Surrogate-model predictions

rutile TiO2 in P42/mnm, La on Ti's site next to interstitial vanadium (V, which isn't a vacancy) | ML-predicted HSE06 | E_bind (La_Ti^- + vanadium_i^2+ → (La_Ti–vanadium_i)^+, energy cost of separating the pair) 0.27 eV
bixbyite Sc2O3, Mo_Sc substitution next to P on the Sc site | ML-estimated HSE06 | stabilization energy of the pair in Mo_Sc(-2) + P_Sc(-2) → Mo_Sc–P_Sc(-4) 0.86 eV
Hf0.5Zr0.5O2 in hafnia's polar orthorhombic form, with Hf and Zr in alternate (001) planes, As_O-Na_i complex | ML-predicted HSE06 | binding energy (attraction positive) for As_O(-1) + Na_i(-1) → As_O–Na_i(-2) 0.44 eV
4H-SiC, molybdenum at a carbon site next to a carbon atom at an interstitial site | estimated HSE06 | binding energy evaluated at the valence band's top -1.14 eV
α-Al2O3, Fe_Al substitution beside calcium replacing an aluminum atom | ML-predicted HSE06 | fixed-charge binding energy (q = -2) -0.31 eV
low quartz (silica), substitutional Re impurity at the Si site neighboring interstitial vanadium | ML-estimated HSE06 hybrid DFT | pair binding energy (energy cost of separating the pair) for Fermi energy at the conduction band edge 0.88 eV
rhombohedral LaAlO3 in R-3c, Ta on La's site next to interstitial Fe | ML-HSE06 | pair binding energy (Ta_La(0) + Fe_i(0) → Ta_La–Fe_i(0)) 1.02 eV
bixbyite In2O3, Br replacing an O atom paired with substitutional N on the O sublattice | estimated HSE06 | pair binding energy for a Fermi level at the conduction band's bottom 0.63 eV